Properties predicted by machine learning for real and hypothetical materials (not first-principles results)

Within ML-r2SCAN, non-crystalline H32C43Si15O10 (2.083 g/cm3) (remark: a learned potential made the glass) is found to have an ε(0) of 6.18.
Cs4Rb3ErGe2Cl10F8 (space group Imm2) was studied in ML-r²SCAN+rVV10, where its conduction-band effective mass equals 0.83 m₀.
amorphous Sn35Zr24Zn21Sc20 oxide was studied in ML-r²SCAN+rVV10 (remark: a learned potential made the glass), where its Young's modulus equals 126 GPa.
TiSb2/6H-SiC (000-1) was studied in ML-r²SCAN with HSE06 band edges (remark: this method failed a lab check), where its n-type Schottky barrier equals 1.17 eV.
NbAl3/InAlP2 (110) was studied in ML-r2SCAN, where its interface energy per unit area equals 1.24 J/m².
Within ML-HSE06, the (102) surface of PbBiCuO2S (space group P4/nmm) (from the bulk band edges) is found to have an E_vac − E_VBM of 4.71 eV.
the junction between Al0.375Ga0.625As0.875P0.125 and In0.1875Al0.75Ga0.0625As0.625Sb0.375, strained to InP (001) was studied in ML-HSE06 + spin-orbit coupling (remark: this method failed a lab check), where its valence-band edge of Al0.375Ga0.625As0.875P0.125 above that of In0.1875Al0.75Ga0.0625As0.625Sb0.375 equals -0.09 eV.
NbC (001) covered by AgMg (110) was studied in ML-r²SCAN+rVV10 (remark: this method failed a lab check), where its work of separation (WoS) equals 1.61 J/m².
Ba4Sr2PdO8 (space group Fm-3m, no. 225) was studied in ML-HSE06, where its predicted band-gap energy equals 2.73 eV.
Ni2In/GaSb (110) was studied in ML-r2SCAN, where its interface energy per unit area equals 0.21 J/m².
Within ML-r2SCAN, Se in Ag at 700 K is found to have an intergranular segregation free energy of -0.31 eV.
Within ML-r²SCAN with HSE06's shift, non-crystalline 90.6BaO–4.2P2O5–5.2SiO2 (mol%) (remark: a learned potential made the glass; this method failed a lab check) is found to have a predicted Tauc bandgap Eg of 3.83 eV.
Within ML-r2SCAN, amorphous Al58Hf24Zr18 oxide (remark: a learned potential made the glass) is found to have an ε(0) of 13.9.
non-crystalline Si0.72Ta0.2Al0.08O1.524N0.357 was studied in ML-HSE06 (remark: a learned potential made the glass), where its predicted band gap including tail states equals 3.71 eV.
Within ML-r2SCAN, NiIrZnGa (space group F-43m) is found to have a compression modulus of 206 GPa.
amorphous Ge15Se59Te26 was studied in ML-r²SCAN+rVV10 (remark: a learned potential made the glass), where its density equals 4.67 g cm⁻³.
Within ML-r²SCAN+rVV10 with HSE06 band edges, monolayer MoSSe (Se side down) on ZrSiS (remark: this method failed a lab check) is found to have an n-type Schottky barrier of 1.25 eV.
Within ML-r2SCAN, a dilute Ru solute in Cu (copper) (space group Fm-3m, no. 225) is found to have a solution enthalpy referenced to the pure solute element of 1.06 eV.
Within ML-r²SCAN with hybrid band edges, AlO2/GaSb (remark: a learned potential made the glass; this method failed a lab check) is found to have a ΔEc (AlO2 minus GaSb) of 2.52 eV.
Within ML-r2SCAN, ZrTi3Zn8 (space group P4/mmm, no. 123) is found to have a free-carrier plasma frequency of 3.36 eV.
Within ML-PBEsol + spin-orbit coupling, Mn2SnS4 (space group Imma, no. 74) is found to have a resistivity ρ at 300 K of 80 μΩ cm.
A carbon dopant on a phosphorus site (C_P) in Cu4SnP10 (space group R3m, no. 160) was studied in ML-HSE06 (remark: further charges may be stable), where its E(-1/0) - E_VBM equals 0.07 eV.
Within ML-r2SCAN, AcCl2 (space group Fm-3m) is found to have a compression modulus of 40.6 GPa.
Within ML-r2SCAN, the HfO2–crystalline NbAlN2 interface, with 7 O/nm² at the interface (remark: a learned potential made the glass; this method failed a lab check) is found to have an effective work function of the metal on the dielectric of 4.60 eV.